ML estimates for possibly hypothetical materials (not simulated directly):

compound & functional & work per unit area to rigidly separate the interface [J/m²] \\
\hline
monolayer HfS2 on ZrTe2 & ML-r2SCAN+rVV10 & 0.23 \\
monolayer SnO on Ti3C2Cl2 & ML-r2SCAN+rVV10 & 0.19 \\
monolayer MoTe2 on Ti(10-11) & ML-r2SCAN+rVV10 & 1.78 \\
1L germanium selenide/tungsten(110) interface & ML-r2SCAN+rVV10 & 4.05 \\
1L tin disulfide/thallium(10-10) interface & ML-r2SCAN+rVV10 & 0.54 \\
monolayer PbI2 on Ru(0001) & ML-r2SCAN+rVV10 & 0.71 \\
monolayer α-In2Se3 (octahedral In down) on Au(110) & ML-r2SCAN+rVV10 & 0.87 \\
1L platinum diselenide/rhodium(110) interface & ML-r2SCAN+rVV10 & 1.98 \\
1L hafnium disulfide/cobalt(10-10) interface & ML-r2SCAN+rVV10 & 1.44 \\
1L antimony telluride/tantalum carbide (100) interface & ML-r2SCAN+rVV10 & 0.75 \\
1L bismuth oxybromide/graphite interface & ML-r2SCAN+rVV10 & 0.26 \\
1L α-In2Se3 (tetrahedral indium down)/rhenium(0001) interface & ML-r2SCAN+rVV10 & 3.04 \\
1L hafnium diselenide/aluminum(111) interface & ML-r2SCAN+rVV10 & 0.49 \\
monolayer PtS2 on TaSe2 & ML-r2SCAN+rVV10 & 0.30 \\
1L bismuth oxychloride/zirconium silicon selenide interface & ML-r2SCAN+rVV10 & 0.22 \\
1L gallium(II) sulfide/zirconium silicon telluride interface & ML-r2SCAN+rVV10 & 0.24 \\
1L tin diselenide/Ti3C2Cl2 interface & ML-r2SCAN+rVV10 & 0.23 \\
1L molybdenum diselenide/scandium(10-10) interface & ML-r2SCAN+rVV10 & 2.92 \\
1L tin monoxide/purple plague (111) interface & ML-r2SCAN+rVV10 & 0.81 \\
1L palladium diselenide/nickel(100) interface & ML-r2SCAN+rVV10 & 3.41 \\
1L zirconium nitride chloride/AuIn2(111) interface & ML-r2SCAN+rVV10 & 0.29 \\
1L WSSe (S side down)/gold(110) interface & ML-r2SCAN+rVV10 & 0.76 \\
1L germanium selenide/indium(101) interface & ML-r2SCAN+rVV10 & 0.54 \\
1L platinum ditelluride/nickel(111) interface & ML-r2SCAN+rVV10 & 1.68 \\